A fitted model's guesses for materials that may not exist (not calculations):

We ran ML-DFT (r2SCAN) on Ge0.48Si0.37Sr0.15O1.85 glass (remark: a learned potential made the glass) and found that its zero-frequency dielectric constant is 6.66. We ran ML-r2SCAN and r2SCAN+rVV10 on RbScZn4Sb4 (P2) and found that its total (electronic + ionic) dielectric constant is 21.1. We ran ML-hybrid DFT (HSE06) on FeNpBr6 (P-31m) and found that its ε∞ is 3.92. When PbAl12O19(10-10) (P6_3/mmc) is calculated with ML-DFT (r2SCAN), the E_vac − E_VBM is 6.01 eV. We ran ML-r2SCAN+rVV10 on Te0.68Se0.15Ga0.12Ag0.05 glass (remark: a learned potential made the glass) and found that its formation energy per atom (E_form) is -0.05 eV per atom. When Li3Ti2Tl2Ge3S12 (C2/c) is calculated with ML-hybrid DFT (HSE06), the predicted band-gap energy is 1.55 eV. When an antimony dopant on a tellurium site in InGa2Te3 (C2/m) (in the growth that favours it most) is calculated with ML-r2SCAN+rVV10 with HSE06 band edges (remark: further charges may be stable), the defect formation energy E^f for a mid-gap Fermi level is 0.41 eV. We ran an ML model of a dielectric-dependent hybrid+SOC on AgNbO3/LaSc0.25Y0.75O3 on La0.5Y0.5Ga0.25Sc0.75O3(001) (remark: this method failed a lab check) and found that its Ec(LaSc0.25Y0.75O3) - Ec(AgNbO3) is 3.68 eV. We ran ML-r2SCAN with hybrid band edges on amorphous La0.6P0.4O1.16N0.5 deposited on GaN (remark: a learned potential made the glass; this method failed a lab check) and found that its conduction band discontinuity (La0.6P0.4O1.16N0.5 minus GaN) is 2.17 eV. When MgMn2Si2O9 (P-1) is calculated with ML-hybrid DFT (HSE06), the ε∞ is 4.14. We ran ML-DFT (r2SCAN) on an amorphous SiO2/HfO2 gate stack with 75% Na–25% Gd oxide dipole layer (remark: a learned potential made the glass; this method failed a lab check; the HfO2 is largely crystalline) and found that its ΔVth is -1.347 V. We ran ML-hybrid DFT (HSE06) on Sr4Bi2O(1 0 2) (P2_1/m) (from the bulk band edges) and found that its E_vac − E_VBM is 3.06 eV. When amorphous La80Mg20 oxynitride with 83% N is calculated with ML-r2SCAN with HSE06's shift (remark: a learned potential made the glass; this method failed a lab check), the predicted optical gap E_opt from Tauc extrapolation is 2.46 eV. We ran an ML model of a dielectric-dependent hybrid+SOC on the β-AlInxGa1−xO3 (x = 0.5)/β-Al0.25In0.5Ga1.25O3 interface on β-Ga2O3(001) (remark: this method failed a lab check) and found that its Ev(β-AlIn0.5Ga0.5O3) - Ev(β-Al0.25In0.5Ga1.25O3) is -0.18 eV. We ran ML-DFT (r2SCAN) on NaVCuP2Se7 (P1) and found that its total (electronic + ionic) dielectric constant is 12.5. We ran ML-DFT (r2SCAN) on Ba7Mg7Al15Cu7Au4 (P3m1) and found that its bulk modulus B0 is 54 GPa. We ran ML-hybrid DFT (HSE06) on Ba8LaCe6InO20 (Pm) and found that its ε∞ is 4.12. When Al0.59Ti0.18K0.17Sr0.06O1.39 glass is calculated with ML-r2SCAN+rVV10 (remark: a learned potential made the glass), the formation energy per atom (E_form) is -3.14 eV per atom. When amorphous Si0.7Sc0.3O1.13N0.48 deposited on 4H-SiC is calculated with ML-r2SCAN with hybrid band edges (remark: a learned potential made the glass; this method failed a lab check), the conduction band discontinuity (Si0.7Sc0.3O1.13N0.48 minus 4H-SiC) is 1.83 eV. We ran ML-r2SCAN with HSE06 band edges on ScB2 on O-terminated diamond(111) (remark: this method failed a lab check) and found that its n-type barrier height is 3.66 eV. When a dilute Si solute in Mn (I-43m) is calculated with ML-DFT (r2SCAN), the dissolution energy from the elemental solute is -0.95 eV. We ran ML-GW (G₀W₀@HSE06) on petzite Ag3AuTe2 and found that its predicted band-gap energy is 0.75 eV. When ScICl2 (C2/m) is calculated with ML-r2SCAN+rVV10, the electron band mass is 2.58 mₑ. We ran ML-hybrid DFT (HSE06) on BaMg3O4(1 1 1) (P2_1/m) (from the bulk band edges) and found that its E_vac − E_VBM is 4.87 eV. We ran ML-BEEF-vdW, on RPBE's structures on LiY3Te4(1 0 3) (I4/mmm) and found that its OH adsorption energy (BEEF-vdW) is -1.55 eV. We ran ML-DFT (r2SCAN) on the interface between crystalline MoPd and amorphous Al2O3 (remark: a learned potential made the glass; this method failed a lab check) and found that its effective metal work function is 4.63 eV. We ran ML-hybrid DFT (HSE06) on a nitrogen dopant on a sulfur site in ZrS3 (Cmcm) (remark: further charges may be stable) and found that its (0/1-) level relative to the valence band maximum is 1.09 eV. We ran ML-r2SCAN+rVV10 on C28H24N2O4S4 (P-1) and found that its hole effective mass is 6.2 mₑ. We ran ML-r2SCAN+rVV10 with HSE06 band edges on W(110) in contact with Sr-terminated SrSnO3(010) and found that its n-type barrier height is -0.17 eV. When Li2Cd3O4 (R-3m) is calculated with an ML model of an optimally tuned hybrid with spin-orbit coupling, the predicted band-gap energy is 2.31 eV. When PtAs2(100) [Pa-3]/RuGa2(010) [Fddd] is calculated with ML-r2SCAN+rVV10 with HSE06 band edges, the Ev(PtAs2) - Ev(RuGa2) is -0.64 eV. When FePdRhTiO6 (Cccm) is calculated with ML-r2SCAN+U, the E_f is -1.71 eV per atom.